# Learned estimates of DFT results (not first-principles results)

Compound  Space group  Method  Remark  Result
single-layer germanium selenide/ruthenium(10-10)  -  ML-r2SCAN+rVV10 with HSE06 band edges  this method failed a lab check  n-type Schottky barrier height 0.67 eV
VIrGe  Fmm2  ML-r2SCAN  -  isotropic average of the lattice thermal conductivity tensor at 300 K without isotopic disorder (phonon Boltzmann equation, r2SCAN meta-GGA) 11.1 W m⁻¹ K⁻¹